Formula & Symmetry & Method & Result \\
\hline
Sc3CrS6 & R-3 & ML-r²SCAN & high-frequency dielectric constant 8.3 \\
MnWO4·5H2O & P-1 & ML-HSE & high-frequency dielectric constant 2.70 \\
Al2 Ge1 S4 & #164 & ML-r²SCAN & high-frequency dielectric constant 6.35 \\
Hf1 N4 Ti1 Zn2 & #7 & ML-r²SCAN & r2SCAN electronic dielectric constant 7.37 \\
Ga2 In4 O9 & #165 & ML-HSE & high-frequency dielectric constant 4.10 \\
Cr1 Mn1 O6 Sr2 & #2 & ML-HSE & high-frequency dielectric constant 6.89 \\
Li2MgGaF7 & Imma & ML-HSE & high-frequency dielectric constant 1.96 \\
Ac4 Cu1 O7 & #114 & ML-r²SCAN & r2SCAN electronic dielectric constant 4.73 \\
Ag1 B1 F4 & #63 & ML-HSE & high-frequency dielectric constant 2.08 \\
CuMo2F8 & P2/m & ML-r²SCAN+U and HSE06 & high-frequency dielectric constant 2.77 \\
CdHg2Rh6S12 & Fd-3m & ML-r²SCAN & r2SCAN electronic dielectric constant 12.9 \\
Ba1 F4 Mg1 & #15 & ML-r²SCAN & high-frequency dielectric constant 2.20 \\
Ag1 Ba1 Li3 Se3 & #191 & ML-r²SCAN & high-frequency dielectric constant 5.27 \\
Ag3 Cs1 S2 & #164 & ML-HSE & high-frequency dielectric constant 4.49 \\
YSc6Fe5Bi3O23 & R3 & ML-PBEsol+U & high-frequency dielectric constant 6.75 \\
ordered GeSe$_{0.75}$S$_{0.25}$ & #160 & ML-r²SCAN & r2SCAN electronic dielectric constant 17.2 \\